Surrogate-model predictions

Pnma Nb2C(011) on P4/nmm NdOCl(001); surrogate r²SCAN+rVV10 (remark: this method failed a lab check: work of separation); work per unit area to separate the interface into two free surfaces: 0.83 J/m2
film of Au(001) on anti-rutile-structured Ti2N(101); surrogate r²SCAN+rVV10 (remark: this method has passed no lab check, and failed one on pairs that react); reversible work per unit area to separate the interface into two free surfaces: 3.2 J/m2
I-4 Zr3Te(110) on Pnma SrNbO3(101); surrogate r²SCAN+rVV10; work per unit area to separate the interface into two free surfaces: 2.97 J/m2
ZrSi(001) (Cmcm) on Pt2Ge(11-21) (P-62m); surrogate r²SCAN+rVV10; work per unit area to separate the interface into two free surfaces: 3.95 J/m2